Values estimated by a neural network for possibly hypothetical materials (not calculations)

With ML-r²SCAN+rVV10 and r²SCAN, we obtain for Zn₄O₃Se (P4̄3m, No. 215) a highest electromechanical coupling k² in the thickness-shear mode of 5.2 %.
Calculations on In₃AsTe₃ (Cm, No. 8) with ML-DFT-HSE06 yield a predicted E_g^SOC of 0.35 eV.
Calculations on Pt₅Be₃ (P4/mmm, No. 123) with ML-DFT-r2SCAN yield a volume of 12.5 Å^3/atom.
With ML-DFT-r2SCAN, we obtain for Cd₃S₂Cl₂ (P2₁/c, No. 14) a centre of the most intense infrared absorption band of 175 cm⁻¹.